Machine-learning estimates for known or invented materials:

We ran ML-DFT-r2SCAN on HfSc2BIr3Rh6 in Fm-3m and found that its free-carrier plasma frequency is 4.7 eV.
When Ca3HfP2Se2 in P-1 is calculated with ML-DFT-HSE06, the predicted energy gap is 1.0 eV.
When Ge2Hf7Sb4Ti2 in I-4m2 is calculated with ML-DFT-r2SCAN (remark: without LO-TO splitting), the highest optical phonon frequency at Γ is 279 cm^-1.
When YP(100) [Fm-3m] on top of Ba3As14(001) [P21/c] is calculated with ML-r2SCAN+rVV10 with HSE06 band edges (remark: this method failed a lab check), the electron injection barrier is 0.6 eV.